Estimated by a model fitted to DFT

| crystal | method | remark | ideal work of separation (W_sep) [J m⁻²] |
|---|---|---|---|
| Ga(001) on Ag₃Sn(001) | ML-predicted r2SCAN+rVV10 | - | 1.2 |
| Ti₂AlC(0001) on BaCl₂(001) | ML-predicted r2SCAN+rVV10 | this method failed a lab check: work of separation | 0.96 |
| Ca(110) on tetragonal PbTiO₃(100) | ML-predicted r2SCAN+rVV10 | this method failed a lab check: work of separation | 2.21 |
| LaNi₂(111) on Xe(100) | ML-predicted r2SCAN+rVV10 | this method failed a lab check: work of separation | 0.17 |
| ZrIr₃(100) on SrNb₂O₆(011) | ML-predicted r2SCAN+rVV10 | this method failed a lab check: work of separation | 1.08 |
| MgAg(100) on TiSi₂(111) (Fddd) | ML-predicted r2SCAN+rVV10 | - | 1.84 |
| Co₂FeAl(100) on Nd₂O₂Se(011̄1) | ML-predicted r2SCAN+rVV10 | this method failed a lab check: work of separation | 1.8 |
| Pt(110) on Ni₅Ge₃(100) | ML-predicted r2SCAN+rVV10 | - | 4.12 |
| P6/mmm ThNi2(10-10) on Pmmn CrSBr(001) | ML-predicted r2SCAN+rVV10 | this method failed a lab check: work of separation | 0.66 |
| La₁₀Si₈O₃(101̄0) on ThP(100) | ML-predicted r2SCAN+rVV10 | - | 1.43 |
| P-3m1 HfSe2(0001) on Fm-3m BaS(100) | ML-predicted r2SCAN+rVV10 | - | 0.39 |
| ZnSe(110) on P(010) | ML-predicted r2SCAN+rVV10 | - | 0.24 |
| Pm-3m VTc(110) on Cm B4C(010) | ML-predicted r2SCAN+rVV10 | this method failed a lab check: work of separation | 4.59 |
| SmRh(110) on Ni₃P(110) | ML-predicted r2SCAN+rVV10 | - | 2.79 |
| CoSn₂(101) on rock-salt NbN(100) | ML-predicted r2SCAN+rVV10 | - | 1.42 |
| Pm-3m NbRh3(110) on Pbcn W2C(010) | ML-predicted r2SCAN+rVV10 | - | 5.05 |